a-Ir$_{65}$B$_{35}$
functional: ML-DFT (r2SCAN)
remark: a learned potential made the glass
density (d): 15.5 g/cm³

a-Co$_{61}$B$_{39}$
functional: ML-DFT (r2SCAN)
remark: a learned potential made the glass
density (d): 7.8 g/cm³

amorphous In58Al23Se19 oxide
functional: ML-r2SCAN+rVV10
remark: a learned potential made the glass
density (d): 5.7 g/cm³

amorphous Si94La6 oxynitride with 80% N
functional: ML-r2SCAN+rVV10
remark: a learned potential made the glass
density (d): 3.3 g/cm³

melt-quenched amorphous ZnO-In$_2$O$_3$-GeO$_2$-SnO$_2$ (molar ratio 64.1:8.7:16.3:10.9)
functional: ML-r2SCAN+rVV10
remark: a learned potential made the glass
density (d): 5.8 g/cm³

amorphous B72As28 oxide
functional: ML-r2SCAN+rVV10
remark: a learned potential made the glass
density (d): 2.6 g/cm³

melt-quenched amorphous GeO$_2$-TiO$_2$-Al$_2$O$_3$-SrO (molar ratio 67.4:25.3:5.3:2.1)
functional: ML-r2SCAN+rVV10
remark: a learned potential made the glass
density (d): 3.7 g/cm³

amorphous Al42As34W24 oxide
functional: ML-r2SCAN+rVV10
remark: a learned potential made the glass
density (d): 4.2 g/cm³

melt-quenched amorphous CaO-ZrO$_2$ (molar ratio 93:7)
functional: ML-r2SCAN+rVV10
remark: a learned potential made the glass
density (d): 3.1 g/cm³

melt-quenched amorphous La$_2$O$_3$-HfO$_2$-SiO$_2$ (molar ratio 35.1:45.9:18.9)
functional: ML-r2SCAN+rVV10
remark: a learned potential made the glass
density (d): 6.8 g/cm³

amorphous Ta81La15Si4 oxide
functional: ML-r2SCAN+rVV10
remark: a learned potential made the glass
density (d): 7.2 g/cm³

amorphous Ge22As22Te56
functional: ML-r2SCAN+rVV10
remark: a learned potential made the glass
density (d): 5.3 g/cm³